Estimates from a network trained on simulations (not calculations):

When K2Sr(SO4)2 in R-3m is calculated with ML-r2SCAN+SOC, the valence spin splitting is 0.00 meV.